compound & theory & valence band lineup (film measured from the substrate) [eV] \\
\hline
CaZrO3(010) (Pnma)/SnNb2O6(100) (C2/c) interface & ML-r2SCAN+rVV10 with HSE06 band edges & -1.70 \\